A fitted model's guesses for real and hypothetical materials

compound & space group & system & theory & remark & ionization energy [eV] \\
\hline
HgLu$_2$Se$_3$ & C2/m, no. 12 & (100) surface plane & ML-r2SCAN & - & 5.20 \\
K$_4$MgNiO$_4$ & I4/mmm, no. 139 & (103) surface plane & ML-r2SCAN+U+rVV10 & - & 2.71 \\
BaZnBe$_2$O$_4$ & P$\bar{6}$2c, no. 190 & (10$\bar{1}$1) surface plane & ML-r2SCAN+rVV10 & - & 4.40 \\
Na$_2$CaO$_2$ & P$\bar{3}$m1, no. 164 & (10$\bar{1}$1) surface plane & ML-r2SCAN & - & 3.24 \\
Ba3Sr3Sn2F4 & P1 & (01-2) surface & ML-r2SCAN & - & 2.35 \\
Cs$_3$As & P6$_3$/mmc, no. 194 & (10$\bar{1}$0) surface plane & ML-r2SCAN+rVV10 & - & 1.70 \\
Zn2PtO4 & P4122 & (110) surface & ML-r2SCAN & - & 5.63 \\
Gd7TmB8O24 & P2221 & (210) surface & ML-r2SCAN & 4f levels left out & 6.23 \\